Machine-learning estimates, not calculations

Task: estimate the ML-estimated r2SCAN+rVV10 result for Cd(0001)/CdF₂(110) (remark: this method failed a lab check: a work of adhesion's change between two substrates).
Answer: work of separation 0.72 J/m²

Q: What does ML-estimated r2SCAN+rVV10 give for I4/mmm ZrH2(101) on P6/mmm BaAg5(10-10)?
A: The work of separation is 1.55 J/m².

Task: estimate the ML-estimated r2SCAN+rVV10 result for Pbcn W2C(010) on I4/mcm V5Si3(101).
Answer: work of separation 5.8 J/m²

Task: estimate the ML-estimated r2SCAN+rVV10 result for MoO₂(100) (P4₂/mnm) covered by ZrSi(001) (Cmcm).
Answer: work of separation 2.55 J/m²

Task: estimate the ML-estimated r2SCAN+rVV10 result for P21/m TaSe3(001) on Fm-3m Cu(100).
Answer: work of separation 1.52 J/m²

Q: What does ML-estimated r2SCAN+rVV10 give for Pt₃Sn(111)/OsB₂(110) (remark: this method has passed no lab check, and failed one on pairs that react)?
A: The work of separation is 3.26 J/m².

Task: estimate the ML-estimated r2SCAN+rVV10 result for Pm-3m TiRu(111) on P4/nmm CuMnAs(001).
Answer: work of separation 3.87 J/m²

Task: estimate the ML-estimated r2SCAN+rVV10 result for ZrAl₃(001) (I4/mmm) covered by TiO(201̄) (C2/m).
Answer: work of separation 2.19 J/m²

Q: What does ML-estimated r2SCAN+rVV10 give for Ta₃N₅(110) (Cmcm) covered by SrSb₂O₆(101̄2) (P3̄1m)?
A: The work of separation is 1.71 J/m².

Q: What does ML-estimated r2SCAN+rVV10 give for RbLuS₂(0001) (R3̄m) covered by Cr₃C(001) (Pnma) (remark: this method failed a lab check: work of separation)?
A: The work of separation is 0.46 J/m².

Task: estimate the ML-estimated r2SCAN+rVV10 result for C2 Ni5Ge3(100) on P4/mbm V3B2(100).
Answer: work of separation 5.22 J/m²

Task: estimate the ML-estimated r2SCAN+rVV10 result for Na₂Se(110) (Fm3̄m) covered by ThTe(110) (Pm3̄m) (remark: this method failed a lab check: work of separation).
Answer: work of separation 0.74 J/m²

Q: What does ML-estimated r2SCAN+rVV10 give for TaIrTe₄(001) (Pmn2₁) covered by Pt(111) (Fm3̄m)?
A: The work of separation is 1.65 J/m².

Task: estimate the ML-estimated r2SCAN+rVV10 result for PtCoO₂(0001) (R3̄m) covered by Co(111) (Fm3̄m).
Answer: work of separation 5.65 J/m²

Q: What does ML-estimated r2SCAN+rVV10 give for Ca(001)/baddeleyite-type HfO₂(1̄11) (remark: this method failed a lab check: a work of adhesion's change between two substrates)?
A: The work of separation is 1.31 J/m².

Task: estimate the ML-estimated r2SCAN+rVV10 result for ZrMo₂(111) (Fd3̄m) covered by HfB₂(0001) (P6/mmm).
Answer: work of separation 7.48 J/m²